Machine-learning estimates, not calculations

Crystal & Space group & Case & Functional & Remark & Result \\
\hline
baddeleyite (ZrO2) & - & single N atom replacing O immediately neighbouring a single K interstitial & ML-HSE06 & shallow levels aren't counted & transition level above valence band (+3/0) 1.62 eV \\
monoclinic HfO2 & - & substitutional Sc on the Hf sublattice beside substitutional B on the Hf sublattice & ML-estimated HSE06 & shallow levels aren't counted & 0/-2 level, VBM-referenced 1.33 eV \\
3C-SiC & F-43m & interstitial Cl and an extra Be atom between lattice sites side by side & estimated HSE06 & shallow levels aren't counted & location of ε(+3/+1) above the valence band edge 0.92 eV \\